Output of a DFT surrogate for real and hypothetical materials:

Formula  Symmetry  Method  Magnetisation [T]
CrGeO$_3$(OH)  P2$_1$, No. 4  ML-r2SCAN meta-GGA  0.003
NaMnGaO$_3$  Cc, No. 9  ML-r2SCAN+U  0.000
Cu$_3$VS$_4$  R$\bar{3}$m, No. 166  ML-r2SCAN+rVV10  0.006
Sr$_2$CrPuO$_6$  C2/m, No. 12  ML-r2SCAN+U  0.045
RbNaPuCl6  P-31c  ML-r2SCAN+U  0.152
CoNi  Pnma, No. 62  ML-r2SCAN meta-GGA  1.424
EuMn2FeSi6  I4/mmm  ML-r2SCAN meta-GGA  0.096
LaCo4Rh  Cmmm  ML-GGA-PBEsol  0.741
Ba$_8$Mn$_6$NiSn$_2$Pt$_3$  R3m, No. 160  ML-r2SCAN meta-GGA  0.006
Sc$_3$Ta$_5$Co$_9$B$_6$C$_3$  P1, No. 1  ML-r2SCAN meta-GGA  0.018
Y$_2$MnSiO$_6$  P2$_1$/c, No. 14  ML-r2SCAN+U  0.000
NbFe$_4$Rh  F$\bar{4}$3m, No. 216  ML-r2SCAN meta-GGA  1.482
K4La3Pu3Te12  P422  ML-r2SCAN+rVV10  0.173
MnNi$_5$  P4/mmm, No. 123  ML-r2SCAN meta-GGA  1.231
Cd4Zn11VSe16  I-42m  ML-r2SCAN meta-GGA  0.038
Ti$_3$Cr$_2$Ga$_6$  Pmmn, No. 59  ML-r2SCAN meta-GGA  0.003
V2ZnSi3  Pnma  ML-r2SCAN meta-GGA  0.008
LaNi$_9$Si$_4$  Cmmm, No. 65  ML-r2SCAN meta-GGA  0.032
Ag$_6$PuO$_6$  R$\bar{3}$, No. 148  ML-r2SCAN meta-GGA  0.101
UInN$_2$  R$\bar{3}$m, No. 166  ML-r2SCAN meta-GGA  0.021
CrZrNbO$_6$  P4$_2$nm, No. 102  ML-r2SCAN+U  0.000
PuMo$_6$Ge$_8$  R$\bar{3}$, No. 148  ML-r2SCAN meta-GGA  0.030
La2Cr2Co3Si2N4  I4/m  ML-r2SCAN meta-GGA  0.009
BaVOF4  Pca21  ML-r2SCAN+U  0.120